Neural-network predictions for known or invented materials (not simulated directly)

When BaAlZnSb2Te7 in Cm, #8 is calculated with ML-r²SCAN+rVV10 (remark: without LO-TO splitting), the ω_max(Γ) is 320 cm-1.

We ran ML-r²SCAN on ordered Ca0.75Sr0.25O in Pm-3m, #221 (remark: without LO-TO splitting) and found that its ω_max(Γ) is 393 cm-1.

We ran ML-r²SCAN+U on Be3FeO4 in P-43m, #215 (remark: without LO-TO splitting) and found that its ω_max(Γ) is 801 cm-1.

When CoAl6 in Cmcm, #63 is calculated with ML-r²SCAN (remark: without LO-TO splitting), the ω_max(Γ) is 434 cm-1.

We ran ML-r²SCAN on SnO in Pbcm (remark: without LO-TO splitting) and found that its ω_max(Γ) is 533 cm-1.

When Rb2LiAsS4 in Fddd, #70 is calculated with ML-r²SCAN+rVV10 (remark: without LO-TO splitting), the ω_max(Γ) is 474 cm-1.

When SrCa2Sc2Si3O12 in P1, #1 is calculated with ML-r²SCAN (remark: without LO-TO splitting), the ω_max(Γ) is 1018 cm-1.

When YPt3 in I4/m is calculated with ML-r²SCAN (remark: without LO-TO splitting), the ω_max(Γ) is 188 cm-1.

We ran ML-r²SCAN on Li2InAlS4 in I-4 (remark: without LO-TO splitting) and found that its ω_max(Γ) is 447 cm-1.

We ran ML-r²SCAN+U on Y2Si2B2S5O5 in P1, #1 (remark: without LO-TO splitting) and found that its ω_max(Γ) is 1345 cm-1.

We ran ML-r²SCAN on ErB3O6 in C2/c (remark: without LO-TO splitting) and found that its ω_max(Γ) is 1451 cm-1.

When Rb2Sc3Ni2P4HO12 in P-1, #2 is calculated with ML-r²SCAN+U (remark: without LO-TO splitting), the ω_max(Γ) is 1697 cm-1.